Machine-learning estimates, not calculations

## LuMg(110) on LaMg<sub>3</sub>(111)
ML-predicted r2SCAN+rVV10 results
work per unit area to separate the interface into two free surfaces: 1.82 J/m2

## V<sub>3</sub>B<sub>2</sub>(201) on CsF(110)
ML-predicted r2SCAN+rVV10 results
remark: this method failed a lab check: work of separation
work per unit area to separate the interface into two free surfaces: 0.95 J/m2